Surrogate-model predictions

wurtzite BeO, Auᵢ diffusion, neutral by surrogate HSE06 -> migration barrier 0.88 eV
ZrO2 (P21/c), Zn migration by the vacancy mechanism, monoclinic, on Zr's site, paired with a vacancy of Zr, charge -4 by ML-r2SCAN -> migration barrier 2.59 eV
α-quartz GeO₂, Feᵢ diffusion, +1 charge state by estimated HSE06 -> migration barrier 0.19 eV
TeZn, Feᵢ diffusion, +2 charge state by ML-r2SCAN -> migration barrier 0.46 eV
β-Ga₂O₃, interstitial vanadium diffusion, +5 charge state by ML-HSE06 -> migration barrier 1.15 eV